Compound; Method; Remark; Mean bond length [Å]
a-Si0.63Al0.31Zr0.06O1.061N0.523; ML-r2SCAN+rVV10; a learned potential made the glass; 1.763
amorphous Nb62Si25B13 alloy (ρ = 2.766 g/cm³); ML-r2SCAN+rVV10; a learned potential made the glass; 2.392
amorphous Fe50Ti25Si18B7 alloy; ML-r2SCAN; a learned potential made the glass; 2.613
a-S40Ge16Se44; ML-r2SCAN+rVV10; a learned potential made the glass; 2.281
amorphous Co62B25C8W5; ML-r2SCAN; a learned potential made the glass; 2.346
amorphous 74.2ZnO–13.8In2O3–11.9Ga2O3 (mol%); ML-r2SCAN+rVV10; a learned potential made the glass; 2.012
amorphous 84.8SnO2–4.9In2O3–3.8Al2O3–6.5ZnO (mol%); ML-r2SCAN+rVV10; a learned potential made the glass; 2.059
amorphous W51Fe31Mo18 alloy; ML-r2SCAN; a learned potential made the glass; 2.788